Estimates, from a fitted model

Columns: ML-estimated direct gap [eV]; ML-estimated bulk modulus [GPa]
Cs4Bi3SbTe8 = 0.92 23.5
Yb2Eu3Ag2Sn2Se11 = 1.30 48.0
Pr3Ga5O12 = 5.40 162
GeS0.59Se0.41 = 1.40 38.8
Ce0.01Y0.99PO4 [I4_1/amd, No. 141] = 7.96 146
CaYAgSe3 [Pnma, No. 62] = 2.43 53
RhClO [Pmmn] = 1.87 38.5
O3N = 3.36 8.5
Mg2Mo2O7 = 3.56 86
NaBa4Si3S10Cl = 3.97 35.7
Cd0.74Zn0.26O = 2.16 147
ScWN3 = 2.39 143
SrTmCuS3 = 2.72 64
Mg2GeS4 = 3.63 56
In4SnC4 = 1.20 91
In1.9Fe0.1O3 = 2.91 179
Pb0.5Sr0.5Ti0.99Mn0.01O3 = 3.51 125
Cu2AlBSe4 = 2.65 88
CsCdSbS4 = 2.99 17.4
BaCuSe3Tm = 2.18 51
lithium hafnate = 5.78 104
CrLa2O9SnSr = 3.37 99
H5PbC2ON6Br = 3.82 20.5
La6TeS12 = 2.40 63
Gd4GaAsS9 = 2.56 66
Li3DyEr2O6 = 6.08 109
GeS0.24Se0.76 = 1.29 37.3
La1.49Bi0.51Se3 = 1.29 61
ZnSb2 = 0.93 44.8
NaSrNdTe3 = 2.13 30.5
Pr3ScZn9SbP9 = 1.09 73
Pt0.97Se0.16S1.84 = 1.31 51